Estimated by a model fitted to DFT

F-43m CuBr(111)A on Fm-3m Li3Sb(111) was studied in surrogate r2SCAN+rVV10, where its work of interfacial separation equals 0.7 J/m2.

Within surrogate r2SCAN+rVV10, a MnPt(001) [P4/mmm]/Cu3NbSe4(100) [P-43m] junction (remark: this method failed a lab check: work of separation) is found to have a work of interfacial separation of 1.6 J/m2.

a TiTe2(0001) [P-3m1]/CuSe2(001) [Pnnm] junction was studied in surrogate r2SCAN+rVV10, where its work of interfacial separation equals 0.3 J/m2.

P63mc Ru7B3(11-20) on Immm LiC(101) was studied in surrogate r2SCAN+rVV10 (remark: this method failed a lab check: work of separation), where its work of interfacial separation equals 2.1 J/m2.

Zn(0001) on B-ended Ta2B(001) (CuAl2 structure) was studied in surrogate r2SCAN+rVV10 (remark: this method has passed no lab check, and failed one on pairs that react), where its work of separation (WoS) equals 2.3 J/m2.

Within surrogate r2SCAN+rVV10, a NdSb(100) [Fm-3m]/V3Ge(100) [Pm-3n] junction is found to have a work of interfacial separation of 2.6 J/m2.

Within surrogate r2SCAN+rVV10, a Li2S(110) [Fm-3m]/GdScO3(100) [Pnma] junction is found to have a work of interfacial separation of 1.2 J/m2.

Within surrogate r2SCAN+rVV10, a Rb2CaH4(001) [I4/mmm]/BeF2(10-11) [P3121] junction is found to have a work of interfacial separation of 0.4 J/m2.